Properties predicted by machine learning for possibly hypothetical materials:

We ran ML-DFT (r2SCAN) on HfIrGa<sub>5</sub> [#123] and found that its estimated band gap is 0.0 eV.
We ran ML-r2SCAN with HSE06 band edges on the ZrNi<sub>2</sub>Si<sub>2</sub>/Si(111) interface (remark: this method failed a lab check) and found that its electron injection barrier is 0.5 eV.
When TaSiN<sub>3</sub> [#9] is calculated with ML-DFT (r2SCAN), the estimated band gap is 2.4 eV.
When bilayer NbNi2Se3 is calculated with ML-r2SCAN+rVV10 (remark: this method failed a lab check), the separation energy per unit area is 0.35 J/m².
We ran ML-DFT (r2SCAN) on Ga<sub>8</sub>GeAs<sub>6</sub>Te [#216] (remark: without LO-TO splitting) and found that its top zone-centre optical mode is 276 cm-1.
We ran ML-r2SCAN+rVV10 with HSE06 band edges on the Tl(0001)/Hf-terminated orthorhombic perovskite-structured SrHfO<sub>3</sub>(101) interface and found that its electron injection barrier is 2.4 eV.
We ran ML-hybrid DFT (HSE06) on La<sub>6</sub>TiO<sub>12</sub> [#47] and found that its estimated band gap is 0.1 eV.
When P4/nmm PrOI(001) on Fm-3m TbN(100), fit 2 is calculated with ML-r2SCAN+rVV10 with HSE06 band edges (remark: 4f levels left out), the hole barrier from PrOI into TbN is -3.1 eV.
When BeH2 [Pa-3] is calculated with ML-DFT (r2SCAN), the estimated band gap is 4.1 eV.
We ran ML-r2SCAN on a learned potential's paths on diffusion of interstitial Rh in BiTh<sub>2</sub>Rh<sub>2</sub> [#139] (path: the easiest) and found that its E<sub>m</sub> is 0.6 eV.
We ran ML-DFT (r2SCAN) on a (010) slab of Ag<sub>2</sub>SiTe<sub>3</sub> [#62] and found that its ionization potential (IP) is 5.0 eV.
When Cs2Eu2RhF13 [R-3] is calculated with ML-DFT (r2SCAN), the electron band mass is 24 m₀.